Estimated by a model fitted to DFT

Within ML-predicted HSE06, the nearest-neighbour configuration of one La atom in place of a host Al atom and the Fe-on-Al substitution in α-Al2O3 (remark: shallow levels aren't counted) is found to have a +1/0 ionization level above the VBM of 1.38 eV.
Within surrogate HSE06, Ag substituting for Cd paired with substitutional Fe on the Cd sublattice in zinc-blende CdTe (space group F-43m) (remark: shallow levels aren't counted) is found to have an energy of the +1/0 transition above the valence band top of 0.07 eV.
The F_Ge-Te_Ge pair in germanium was studied in ML-estimated HSE06 (remark: shallow levels aren't counted), where its E(+1/0) − E_VBM equals 0.65 eV.
A complex of N substituting for As and a single In vacancy at nearest-neighbour separation in CuAu-I ordered InGaAs2 (space group P-4m2) (an ordered alloy) was studied in surrogate HSE06 (remark: shallow levels aren't counted), where its transition level above valence band (-1/-2) equals 0.38 eV.
Within ML-predicted HSE06, silicon replacing a molybdenum atom paired with tungsten substituting for molybdenum in molybdenite (MoS2) (space group P63/mmc) (remark: shallow levels aren't counted) is found to have a -1/-2 charge-state transition energy above the VBM of 0.85 eV.
Within ML-estimated HSE06, the 1NN complex of substitutional Si on the Y site with an interstitial Be atom in cubic Y2O3 (space group Ia-3) (remark: shallow levels aren't counted) is found to have a transition level for -1/-2 relative to the VBM of 5.33 eV.
Within surrogate HSE06, the Ga_Ti-Co_i pair in anatase TiO2 (remark: shallow levels aren't counted) is found to have a transition level above valence band (+3/+2) of 0.54 eV.
C on the Zr site paired with La replacing a Zr atom in monoclinic ZrO2 (space group P21/c) was studied in ML-predicted HSE06 (remark: shallow levels aren't counted), where its position of the +1/0 level above the VBM equals 0.8 eV.